Crystal	Symmetry	Theory	Room-temperature resistivity [uOhm cm]
tetragonal ZrMn4P2	P42/mnm	ML-DFT-r2SCAN	89
orthorhombic V4Si	Cmmm	ML-DFT-r2SCAN	61
rhombohedral DyLu3Ag8	R3m	ML-DFT-r2SCAN	31.2
tetragonal YRuPtGe2	I-4m2	ML-DFT-r2SCAN	24.3